ML-HSE06 with spin–orbit coupling gives In0.5625Al0.4375As0.5Sb0.5/InxGa1−xAs (x = 0.375) (substrate: InP(001)) (remark: this method failed a lab check) a valence-band offset (In0.5625Al0.4375As0.5Sb0.5 minus In0.375Ga0.625As) of 0.34 eV.
ML-HSE06 with spin–orbit coupling gives InAs/In0.25Al0.3125Ga0.4375Sb (substrate: In0.5625Al0.4375Sb(001)) (remark: this method failed a lab check) a valence-band offset (InAs minus In0.25Al0.3125Ga0.4375Sb) of -0.27 eV.
ML-HSE06 with spin–orbit coupling predicts that Si1−xGex (x = 0.90625)/MgS (substrate: In0.625Ga0.375P(110)) (remark: this method failed a lab check) has a valence-band offset (Si0.09375Ge0.90625 minus MgS) of 2.54 eV.
ML-HSE06 with spin–orbit coupling gives AlP1−xSbx (x = 0.1875)/In0.4375Al0.125Ga0.4375P (substrate: GaAs(110)) (remark: this method failed a lab check) a valence-band offset (AlP0.8125Sb0.1875 minus In0.4375Al0.125Ga0.4375P) of 0.11 eV.
ML-HSE06 with spin–orbit coupling gives ZnS0.25Se0.25Te0.5/AlxGa1−xAs (x = 0.125) (substrate: MgS0.5Se0.5(001)) (remark: this method failed a lab check) a valence-band offset (ZnS0.25Se0.25Te0.5 minus Al0.125Ga0.875As) of -0.43 eV.
ML-HSE06 with spin–orbit coupling gives Ge/Si0.84375Ge0.15625 on Si0.5Ge0.5(110) (remark: this method failed a lab check) a valence-band offset (Ge minus Si0.84375Ge0.15625) of 0.73 eV.
ML-HSE06 with spin–orbit coupling predicts that In0.875Al0.125As0.8125Sb0.1875/In0.75Al0.25As0.4375Sb0.5625 (substrate: GaSb(110)) (remark: this method failed a lab check) has a valence-band offset (In0.875Al0.125As0.8125Sb0.1875 minus In0.75Al0.25As0.4375Sb0.5625) of -0.28 eV.
ML-HSE06 with spin–orbit coupling gives Si1−xGex (x = 0.34375)/GaP1−xSbx (x = 0.5) (substrate: Si0.375Ge0.625(001)) (remark: this method failed a lab check) a valence-band offset (Si0.65625Ge0.34375 minus GaP0.5Sb0.5) of -0.40 eV.
ML-HSE06 with spin–orbit coupling gives CdTe/CdSe (substrate: GaSb(110)) (remark: this method failed a lab check) a valence-band offset (CdTe minus CdSe) of 1.05 eV.
ML-HSE06 with spin–orbit coupling predicts that In0.1875Al0.8125As0.8125P0.1875/In0.25Al0.75As0.8125P0.1875 (substrate: InP(110)) (remark: this method failed a lab check) has a valence-band offset (In0.1875Al0.8125As0.8125P0.1875 minus In0.25Al0.75As0.8125P0.1875) of -0.02 eV.
ML-HSE06 with spin–orbit coupling predicts that GaAs0.375P0.625/Al0.75Ga0.25As on In0.3125Ga0.6875P(110) (remark: this method failed a lab check) has a valence-band offset (GaAs0.375P0.625 minus Al0.75Ga0.25As) of 0.07 eV.
ML-HSE06 with spin–orbit coupling predicts that AlAs0.1875P0.3125Sb0.5/InP (substrate: InP(001)) (remark: this method failed a lab check) has a valence-band offset (AlAs0.1875P0.3125Sb0.5 minus InP) of 0.38 eV.
ML-HSE06 with spin–orbit coupling gives InAs/AlAs1−xSbx (x = 0.875) (substrate: InP(110)) (remark: this method failed a lab check) a valence-band offset (InAs minus AlAs0.125Sb0.875) of -0.21 eV.
ML-HSE06 with spin–orbit coupling predicts that In0.625Al0.375As0.5Sb0.5/In0.4375Ga0.5625Sb on In0.535Al0.465As(001) (remark: this method failed a lab check) has a valence-band offset (In0.625Al0.375As0.5Sb0.5 minus In0.4375Ga0.5625Sb) of -0.58 eV.
ML-HSE06 with spin–orbit coupling predicts that In0.375Al0.625As0.6875Sb0.3125/In0.5Al0.5As0.1875Sb0.8125 (substrate: AlAs0.55Sb0.45(001)) (remark: this method failed a lab check) has a valence-band offset (In0.375Al0.625As0.6875Sb0.3125 minus In0.5Al0.5As0.1875Sb0.8125) of -0.57 eV.
ML-HSE06 with spin–orbit coupling predicts that Si1−xGex (x = 0.875)/Al0.5625Ga0.4375As0.6875P0.125Sb0.1875 (substrate: Ge(110)) (remark: this method failed a lab check) has a valence-band offset (Si0.125Ge0.875 minus Al0.5625Ga0.4375As0.6875P0.125Sb0.1875) of 0.58 eV.